Machine-learning estimates, not calculations

When B on C's site next to Pd on Si's site in 4H-SiC (space group P63mc) is calculated with ML-predicted HSE06, the E_b ((B_C-Pd_Si)× from B_C× + Pd_Si×, energy cost of separating the pair) is 1.53 eV.